Estimates for ideal, clean interfaces

When SrTl(100) with a platinum silicide (011) overlayer is calculated with ML-predicted r2SCAN+rVV10, the work of separation W_sep is 2.1 J/m^2. We ran ML-predicted r2SCAN+rVV10 on I4/mmm Hf3Te2(001) on Pnnm CuSe2(010) and found that its work of separation W_sep is 0.4 J/m^2. When thallium fluoride (001) with a RbLuO₂(0001) overlayer is calculated with ML-predicted r2SCAN+rVV10, the work of separation W_sep is 0.3 J/m^2. When NaTmS₂(101̄4) with a dysprosium(101̄0) overlayer is calculated with ML-predicted r2SCAN+rVV10 (remark: this method failed a lab check: work of separation), the work of separation W_sep is 1.4 J/m^2. We ran ML-predicted r2SCAN+rVV10 on Ca₂AsI(101̄4) with a vanadium nitride (100) overlayer (remark: this method failed a lab check: work of separation) and found that its work of separation W_sep is 0.9 J/m^2. When silicon diselenide (010) with a thallium bromide (110) overlayer is calculated with ML-predicted r2SCAN+rVV10, the work of separation W_sep is 0.2 J/m^2. When the rhodium(001)–Nb-ended niobium diboride (0001) interface is calculated with ML-predicted r2SCAN+rVV10 (remark: this method has passed no lab check, and failed one on pairs that react), the work of separation W_sep is 6.7 J/m^2. We ran ML-predicted r2SCAN+rVV10 on platinum disulfide (0001) with a cubic gallium nitride (110) overlayer and found that its work of separation W_sep is 0.5 J/m^2. When germanium monosulfide (100) with a gallium(100) overlayer is calculated with ML-predicted r2SCAN+rVV10 (remark: this method failed a lab check: work of separation), the work of separation W_sep is 0.6 J/m^2. When Fm-3m Rh(100) on C2/m TaTe2(20-1) is calculated with ML-predicted r2SCAN+rVV10, the work of separation W_sep is 1.9 J/m^2. When strontium(0001) with a Ta₂GaC(0001) overlayer is calculated with ML-predicted r2SCAN+rVV10, the work of separation W_sep is 2.4 J/m^2. We ran ML-predicted r2SCAN+rVV10 on lithium triborate (100) with a potassium tetrafluoroaluminate (001) overlayer and found that its work of separation W_sep is 0.3 J/m^2. When the nickel monoaluminide (110)–Zr-ended strontium zirconate (101) interface is calculated with ML-predicted r2SCAN+rVV10 (remark: this method failed a lab check: a work of adhesion's change between two substrates), the work of separation W_sep is 1.4 J/m^2. When cubic strontium zirconate (100) with a gold(110) overlayer is calculated with ML-predicted r2SCAN+rVV10 (remark: this method failed a lab check: work of separation), the work of separation W_sep is 1.3 J/m^2. When Pd₃S(111) with a tungsten disilicide (101) overlayer is calculated with ML-predicted r2SCAN+rVV10, the work of separation W_sep is 3.5 J/m^2. When Pm-3m ScPt3(100) on P63/mmc TlInS2(0001) is calculated with ML-predicted r2SCAN+rVV10 (remark: this method failed a lab check: work of separation), the work of separation W_sep is 1.2 J/m^2. When P4/mmm TiAl(001) on I-4 Ni3P(101) is calculated with ML-predicted r2SCAN+rVV10, the work of separation W_sep is 4.7 J/m^2. We ran ML-predicted r2SCAN+rVV10 on P6/mmm YCu5(0001) on P63/mmc Ru(0001) and found that its work of separation W_sep is 4.2 J/m^2. When platinum(111) with a niobium digermanide (101̄0) overlayer is calculated with ML-predicted r2SCAN+rVV10, the work of separation W_sep is 4 J/m^2. When tantalum disulfide (0001) with a hexagonal cobalt(101̄0) overlayer is calculated with ML-predicted r2SCAN+rVV10, the work of separation W_sep is 1.7 J/m^2. We ran ML-predicted r2SCAN+rVV10 on praseodymium oxytelluride (101) with a LaCuO₂(112̄0) overlayer and found that its work of separation W_sep is 1 J/m^2. When Pa-3 PdAs2(100) on Fd-3m LaRu2(100) is calculated with ML-predicted r2SCAN+rVV10, the work of separation W_sep is 2.8 J/m^2. When sodium chloride (100) with a SrPd₅(0001) overlayer is calculated with ML-predicted r2SCAN+rVV10 (remark: this method failed a lab check: work of separation), the work of separation W_sep is 0.6 J/m^2. We ran ML-predicted r2SCAN+rVV10 on thulium oxysulfide (0001) with a Cu₃Au(100) overlayer (remark: this method failed a lab check: work of separation) and found that its work of separation W_sep is 1.5 J/m^2. When Zr₂InN(0001) with a tantalum diarsenide (101̄) overlayer is calculated with ML-predicted r2SCAN+rVV10, the work of separation W_sep is 3.2 J/m^2. When sodium sulfide (110) with an yttrium antimonide (100) overlayer is calculated with ML-predicted r2SCAN+rVV10 (remark: this method failed a lab check: work of separation), the work of separation W_sep is 0.8 J/m^2. When lanthanum fluoride selenide (101̄0) with a Ba₂BiSbO₆(011̄2) overlayer is calculated with ML-predicted r2SCAN+rVV10, the work of separation W_sep is 0.8 J/m^2. When Pm-3m LaZn(110) on I4/mcm Ta5Ge3(110) is calculated with ML-predicted r2SCAN+rVV10, the work of separation W_sep is 3.1 J/m^2. When rubidium sulfide (110) with a barium sulfide (100) overlayer is calculated with ML-predicted r2SCAN+rVV10, the work of separation W_sep is 0.4 J/m^2. When Ru₇B₃(101̄0) with an ErMg(100) overlayer is calculated with ML-predicted r2SCAN+rVV10, the work of separation W_sep is 4.5 J/m^2. We ran ML-predicted r2SCAN+rVV10 on scandium monosulfide (100) with a tantalum(110) overlayer and found that its work of separation W_sep is 2.3 J/m^2. We ran ML-predicted r2SCAN+rVV10 on Pnnm Ti2Se(010) on Pm-3n Mo3Si(111) and found that its work of separation W_sep is 3.9 J/m^2.